Rough figures, taken from calculations and perturbed at random.

The approximate HSE06 functional places the binding energy of the complex (neutral pair from neutral constituents, positive if bound) for a complex of substitutional aluminum on the scandium site and substitutional fluorine on the oxygen site in bixbyite scandia at 0.21 eV.
Applied to Au on Si's site next to interstitial Si in diamond cubic Si (Fd-3m), approximate r²SCAN gives the binding energy of the complex (Au_Si (q = -1) + Si_i (q = 0) -> (Au_Si-Si_i) (q = -1), positive if bound) as 2.62 eV.
The approximate HSE06 value of the interfacial segregation energy (Ge bulk reference) for substitutional P on Ge or Si sites at the Si0.5Ge0.5/Ge(001) interface (1.55×10¹⁴ atoms/cm²) (remark: the alloy is an ordered stand-in) is -0.27 eV.
Approximate r²SCAN predicts the E(solute at interface) − E(solute in bulk AlAs) for the AlAs/GaAs(001) heterojunction with an interfacial C_As defect (0.78×10¹⁴ atoms/cm²) to be about -0.2 eV.
Here the metastable (3-/4-) CTL below the CBM for a complex of substitutional strontium on the hafnium site and substitutional tungsten on the hafnium site in HZO (HfZrO4) (Pc, ordered alloy structure) is given by approximate HSE06 as about 0.41 eV.
Applied to V_Nb-mediated Ga_Nb diffusion in bcc niobium metal, approximate r²SCAN gives the energy of the highest saddle point for an impurity jump as 0.6 eV.
Using approximate r²SCAN, we find that the E(solute at interface) − E(solute in bulk GaAs) for Cu_i at the Al0.25Ga0.75As/GaAs(001) heterointerface (0.78×10¹⁴ atoms/cm²) is -0.16 eV.
Checked the approximate r²SCAN (2-/3-) CTL above the VBM for a complex of a gallium-on-antimony antisite defect and a gallium-on-antimony antisite defect in cubic gallium antimonide and got about -0.16 eV.
Approximate PBE0 | a complex of substitutional carbon on the aluminum site and substitutional fluorine on the oxygen site in alpha-aluminum oxide (R-3c) (remark: C_Al–F_O can rearrange into a lower defect) | (+/0) CTL above the VBM | 5.5 eV
The approximate r²SCAN functional places the unrelaxed Wad for a crystalline HfZr gate on a-HfO2, with 4.5 interfacial O atoms per nm² (remark: a learned potential made the glass) at about 3.8 J m⁻².
Within approximate r²SCAN, the binding energy of the complex (Te_Si (q = 0) + Cl_i (q = +1) -> (Te_Si-Cl_i) (q = +1), positive if bound) for Te on Si's site next to interstitial Cl in diamond cubic Si (Fd-3m) comes to about 1.07 eV.
When substitutional calcium on the aluminum site in wurtzite aluminum nitride (P63mc) is treated with approximate r²SCAN, the (+/0) CTL above the VBM is -0.3 eV.
Here the work of separation per unit area for Pm-3m FeCo(110) on P-43m Cu3TaSe4(110) (remark: this method failed a lab check: work of separation) is given by approximate r²SCAN+rVV10 as 1.4 J m⁻².
Result for As on Si's site next to Hf on Si's site in alpha-quartz SiO2 (P3221), approximate HSE06 level, binding energy of the complex (neutral pair from neutral constituents, positive if bound): about 0.38 eV.
The approximate dielectric-dependent hybrid+SOC value of the valence band discontinuity ΔEv (positive if higher in PbTiO3) for the PbTiO3–LaAl0.5Lu0.5O3 heterointerface, (001) orientation, at the in-plane lattice constant of SrTiO3 is about 1.22 eV.
System: a complex of substitutional silicon on the antimony site and substitutional tellurium on the antimony site in zinc-blende gallium antimonide; functional: approximate HSE06; binding energy of the complex (Fermi level at the conduction band minimum, positive if bound): about 0.22 eV.
Within the approximate HSE06+SOC approximation, the valence band discontinuity ΔEv (positive if higher in Si0.84375Ge0.15625) for the Si0.84375Ge0.15625–Si0.625Ge0.375 heterointerface, (001) orientation, at the in-plane lattice constant of Si takes the value about -0.22 eV.
Going by approximate PBE0, the binding energy of the complex (Hf_Si (q = 0) + V_N (q = +1) -> (Hf_Si-V_N) (q = +1), positive if bound) for Hf on Si's site next to a vacancy of N in β-Si3N4 (P63/m) should be about 1.54 eV.
